Estimated by a model fitted to DFT

## wurtzite GaN, (I_N–Zr_Ga) defect complex
ML-HSE06 results
pairing energy for Fermi energy at the valence band edge (isolated defects minus complex): -0.94 eV

## β-Ga2O3 (space group C2/m), Cd on Ga's site next to N on O's site
ML-HSE06 results
pairing energy for Cd_Ga′ + N_O•• -> (Cd_Ga-N_O)• (isolated defects minus complex): 0.99 eV

## 4H-SiC, (O_C–Sc_Si) defect complex
ML-predicted HSE06 results
pairing energy for neutral pair from neutral constituents (isolated defects minus complex): 3.86 eV

## HfZrO4 (space group Pc), interstitial Cr next to interstitial Na, an ordered alloy
estimated HSE06 results
pairing energy for Cr_i• + Na_i• -> (Cr_i-Na_i)•• (isolated defects minus complex): -0.04 eV